These calculated values have been blurred a little, so none is exact

Within approximate r2SCAN, interstitial Ti atoms in charge state +2 in HfO2 (monoclinic) (remark: If the spin changes on the way, to 2 unpaired electrons, the barrier in r2SCAN could be as low as 2.66 eV; If the spin changes on the way, to 2 unpaired electrons, the barrier in HSE06 could be as low as 2.61 eV) is found to have an activation energy for migration (along [1 0 1]) of 2.82 eV. Within approximate HSE06, the +2 state of diffusing Zn interstitials in θ-Al2O3 is found to have a migration barrier (along [0 1 0]) of 0.91 eV. Within approximate HSE06, the 1NN complex of substitutional Be on the Al site with Hf at a site normally held by Al in wurtzite AlN (remark: at or just beyond a band edge in HSE06) is found to have a E_C − ε(-1/-2) of 0.3 eV. A V_Si vacancy in 3C-SiC was studied in approximate HSE06 (remark: v_Si can rearrange into a lower defect), where its ε(0/-1) measured down from the conduction band edge equals 0.52 eV.